Surrogate-model predictions

Formula; Symmetry; System; Theory; Remark; Result
α-quartz silica; -; H_i migration, 1- charge state; surrogate r²SCAN; -; migration barrier 0.74 eV
HZO; Pc; Sc_Hf–Li_i complex, modeled as an ordered alloy; surrogate HSE06; -; binding energy Eb (positive means attraction) for (Sc_Hf-Li_i)^2- formed from Sc_Hf^- + Li_i^- 0.07 eV
monoclinic hafnium oxide; -; Ni_Hf–C_i complex; ML-predicted HSE06; -; binding energy Eb (positive means attraction) for neutral defects 5.47 eV
4H-silicon carbide; -; As_Si–Au_Si complex; ML-HSE06; shallow levels aren't counted; (−/2−) double acceptor level above the valence band 2.5 eV
IGZO; P2/m; Ba_In–V_Zn complex, modeled as an ordered alloy; surrogate HSE06; -; binding energy Eb (positive means attraction) for neutral defects 1.82 eV
monoclinic gallium oxide; -; C_O–Cd_Ga complex; ML-HSE06; -; binding energy Eb (positive means attraction) for (C_O-Cd_Ga)^5+ formed from C_O^4+ + Cd_Ga^+ 3.74 eV
wurtzite gallium nitride; -; Cu_Ga–Mg_Ga complex; ML-estimated HSE06; -; binding energy Eb (positive means attraction) for (Cu_Ga-Mg_Ga)^3- formed from Cu_Ga^2- + Mg_Ga^- -0.91 eV
ceria (CeO2); Fm-3m; Al on Ce's site next to Sc on Ce's site; ML-HSE06; shallow levels aren't counted; (+/0) donor level above the valence band 0.94 eV
MgO; Fm-3m; Nb migration by the vacancy mechanism, rock-salt, on Mg's site, paired with a vacancy of Mg, charge +1; surrogate HSE06; -; migration barrier 3.56 eV
diamond cubic silicon; Fd-3m; Te_Si–Cu_i complex; surrogate HSE06; shallow levels aren't counted; (+/0) donor level above the valence band 1.01 eV
monoclinic zirconia; -; Ba_Zr–Ga_Zr complex; ML-estimated HSE06; -; binding energy Eb (positive means attraction) for neutral defects 1.72 eV
zinc-blende GaAs; F-43m; Ca on Ga's site next to Ge on Ga's site; ML-estimated HSE06; -; binding energy Eb (positive means attraction) for (Ca_Ga-Ge_Ga)^0 formed from Ca_Ga^- + Ge_Ga^+ 0.32 eV
wurtzite beryllium oxide; -; Si_Be–K_i complex; ML-predicted HSE06; -; binding energy Eb (positive means attraction) for (Si_Be-K_i)^2- formed from Si_Be^2- + K_i^0 3.22 eV
CaF2; Fm-3m; W on Ca's site next to interstitial H; estimated HSE06; shallow levels aren't counted; (2−/3−) triple acceptor level above the valence band 9.38 eV
2H-tungsten diselenide; P63/mmc; Al_W–Sr_W complex; ML-predicted HSE06; shallow levels aren't counted; (2−/3−) triple acceptor level above the valence band 1.01 eV
alpha-Al2O3; R-3c; As on Al's site next to interstitial O; estimated HSE06; shallow levels aren't counted; (2+/0) transition level above the valence band 2.73 eV